crystal; space group; method; remark; top zone-centre optical mode [cm^-1]
CPtS₂Se₅Y₆; Pm; ML-r2SCAN+rVV10; without LO-TO splitting; 550
BaCo₂; Fd-3m; ML-r²SCAN; without LO-TO splitting; 240
Ca₂O₈Si₂Zr; R-3m; ML-r2SCAN+rVV10; without LO-TO splitting; 1030
DyNaO₂; R-3m; ML-r²SCAN; without LO-TO splitting; 491